Compound, Space group, Method, Predicted band-gap energy [eV]
cesium copper sulfide CsCuS₃, #164, ML-r2SCAN+rVV10, 0.74